Estimates, from a fitted model

# ML-estimated stiffness coefficient C11 [GPa]; ML-estimated thermal conductivity k [W/(m K)]; ML-estimated formation enthalpy per atom [eV per atom]; ML-estimated Debye temperature [K]
Hf$_{0.6}$Re$_{0.4}$Br$_{3.1}$ (hafnium rhenium bromide), 23 0.89 -1.20 116
K0.94Na0.06CsBr2, 32 0.87 -2.05 140
intermetallic LaCu, 65 20.1 -0.15 170
Er$_{0.94}$Ho$_{0.06}$VO$_4$ (erbium holmium vanadium oxide), 250 6.9 -3.19 421
Rh$_{12}$As$_5$ (rhodium arsenide), 280 9.2 -0.42 317
Sr3Bi4S9, 80 0.86 -1.10 222
intermetallic FeAg$_4$Au$_3$, 150 41.8 0.04 189
intermetallic Ta$_{0.14}$W$_{0.86}$, 490 119 -0.07 365
Sc$_2$Al$_3$F$_{15}$ (scandium aluminum fluoride), 210 7.6 -4.04 582
tetragonal AlVO$_4$ (aluminum vanadium oxide) (No. 141), 280 5.5 -2.81 661
Li$_{0.81}$Ga$_{0.19}$O (lithium gallium oxide), 160 4.22 -1.91 629
SrNiH2O12N6, 54 1.58 -0.71 309
F$_2$, 6.3 2.33 -0.22 157
K$_3$Cr$_2$AgS$_8$ (potassium chromium silver sulfide), 35 0.95 -0.84 210
hexagonal InSb$_2$ (indium antimonide) (No. 181), 68 7.1 -0.09 185
PbAs$_2$F$_8$, 41 0.67 -2.19 210